Estimates for ideal, clean interfaces

F-43m InAs(111)A on F-43m ZnTe(111)A; surrogate r²SCAN+rVV10; work of separation 0.99 J m⁻²
HfPdSn(100) deposited on ZnTe(110); surrogate r²SCAN+rVV10; work of separation 1.13 J m⁻²
HfRu(110) deposited on WB(112); surrogate r²SCAN+rVV10; work of separation 4.53 J m⁻²
Y₅Ge₃(101̄0) deposited on PbSe(110); surrogate r²SCAN+rVV10 (remark: this method failed a lab check: work of separation); work of separation 1.96 J m⁻²